Machine-learning estimates, not calculations

According to ML-predicted r2SCAN+rVV10, Fm-3m Pd(111) on R-3m PdCoO2(01-12) has a work of separation of 2.3 J/m². According to ML-predicted r2SCAN+rVV10, lead(111) on top of tantalum diboride (10-12) has a work of separation of 2.2 J/m². According to ML-predicted r2SCAN+rVV10, Fm-3m Pt(111) on I-42d CaGeN2(100) (remark: this method failed a lab check: work of separation) has a work of separation of 2.8 J/m². At the ML-predicted r2SCAN+rVV10 level, palladium ditelluride (0001) on top of nickel nitride (11-21) shows a work of separation of 2 J/m². At the ML-predicted r2SCAN+rVV10 level, lanthanum nitride (100) on top of germanium selenide (001) shows a work of separation of 1.2 J/m². At the ML-predicted r2SCAN+rVV10 level, praseodymium dihydride (111) on top of RbLuSe₂(0001) (remark: this method failed a lab check: work of separation) shows a work of separation of 0.2 J/m². According to ML-predicted r2SCAN+rVV10, platinum silicide (100) on top of Cu₂MgSiS₄(010) (remark: this method failed a lab check: work of separation) has a work of separation of 1.1 J/m². According to ML-predicted r2SCAN+rVV10, Pm-3m ScRh3(110) on P4/mbm Ta3B2(110) has a work of separation of 5.2 J/m². According to ML-predicted r2SCAN+rVV10, P63mc CdSe(0001)A on R-3m KSmS2(0001) has a work of separation of 0.3 J/m². According to ML-predicted r2SCAN+rVV10, AlInP₂(100) [zincblende (110)] on top of calcium hydride bromide (001) has a work of separation of 0.3 J/m². According to ML-predicted r2SCAN+rVV10, copper(110) on top of PdHg(101) has a work of separation of 2.5 J/m². At the ML-predicted r2SCAN+rVV10 level, SmRh(100) on top of monoclinic HZO(001) [ferroelectric hafnia (100)] (remark: this method failed a lab check: work of separation) shows a work of separation of 2.5 J/m². At the ML-predicted r2SCAN+rVV10 level, magnesium aluminate (100) on top of calcium zirconate (010) shows a work of separation of 2.5 J/m². According to ML-predicted r2SCAN+rVV10, C2/m ZnV2O6(001) on Pbcn AlTaO4(010) has a work of separation of 1.6 J/m². According to ML-predicted r2SCAN+rVV10, tungsten mononitride (0001) on top of magnesium ditelluride (100) (remark: this method failed a lab check: work of separation) has a work of separation of 2.1 J/m². According to ML-predicted r2SCAN+rVV10, hexagonal niobium nitride (10-11) on top of Ba₂ZrO₄(001) (remark: this method failed a lab check: work of separation) has a work of separation of 1.1 J/m². According to ML-predicted r2SCAN+rVV10, cubic lanthanum(111) on top of calcium carbonate (0001) (remark: this method failed a lab check: work of separation) has a work of separation of 0.9 J/m². At the ML-predicted r2SCAN+rVV10 level, dititanium oxide (10-10) on top of tin disulfide (0001) (remark: this method failed a lab check: work of separation) shows a work of separation of 4.4 J/m². At the ML-predicted r2SCAN+rVV10 level, LuPd(110) on top of lanthanum lutetium oxide (001) (remark: this method failed a lab check: work of separation) shows a work of separation of 2.1 J/m². At the ML-predicted r2SCAN+rVV10 level, Ir₃Ge₇(100) on top of iridium triarsenide (100) (remark: this method failed a lab check: work of separation) shows a work of separation of 2.2 J/m². According to ML-predicted r2SCAN+rVV10, I41/amd WB(001) on Pm-3m TiTc(100) has a work of separation of 6.2 J/m². According to ML-predicted r2SCAN+rVV10, SrGa₄(112) on top of trinickel phosphide (100) has a work of separation of 2.5 J/m². At the ML-predicted r2SCAN+rVV10 level, indium monotelluride (100) on top of magnesium telluride (10-10) (remark: this method failed a lab check: work of separation) shows a work of separation of 0.4 J/m². At the ML-predicted r2SCAN+rVV10 level, barium bromide (100) on top of Zr₃GeO₈(001) shows a work of separation of 0.5 J/m².